ML estimates for real and hypothetical materials (not calculations)

## β-AlGaO₃/β-(In₀.₁₂₅Ga₀.₈₇₅)₂O₃ heterojunction, strained to β-AlGaO₃ (2̄01)
an ML model of a dielectric-dependent hybrid+SOC results
remark: this method failed a lab check
E_c(β-In₀.₂₅Ga₁.₇₅O₃) - E_c(β-AlGaO₃): -1.00 eV

## Zr2Ti4Cd3Ru3 [P4/mmm]
ML-r2SCAN, from the Fermi surface results
directionally averaged Drude plasma energy: 2.71 eV

## InSc₃O₆ [P1̄], (101) surface, from the bulk band edges
ML-hybrid DFT (HSE06) results
IP: 7.49 eV

## interface between Ta and 4H-SiC(0001̄)
ML-DFT (r2SCAN) results
interfacial energy: 0.96 J/m²

## RbTlMn₂Br₆ [C2/c]
ML-r2SCAN+U+rVV10 results
hole effective mass m_p*: 4.8 m₀

## RbBaAsO4 [Pnma]
ML-DFT (r2SCAN) results
r2SCAN-calculated ε_inf: 2.91

## 1L SnO on a TaSe₂ electrode
ML-r2SCAN+rVV10 results
work of separation without relaxation: 0.25 J/m²

## TmCu₄As₃Br₆O₂ [P3m1]
ML-DFT (r2SCAN) results
r2SCAN-calculated ε_inf: 5.58